Estimates for ideal, clean interfaces

Compound; Method; Work of separation [J/m²]
TaN(11-20) (P-62m)/TaNi3(010) stack; ML-predicted r2SCAN+rVV10; 3.6
Y3Ge4(001)/Ta2N(10-10) stack; ML-predicted r2SCAN+rVV10; 3.2
BaTiF6(10-10)/BaSnF6(10-10) stack; ML-predicted r2SCAN+rVV10; 0.9
KNdS2(0001)/Mg2Sn(111) stack; ML-predicted r2SCAN+rVV10; 0.4